Ca₄PtS₆ [R3̄c, No. 167]
functional: ML-r2SCAN
cohesive energy Ec including the spin-orbit interaction: 4.6 eV/atom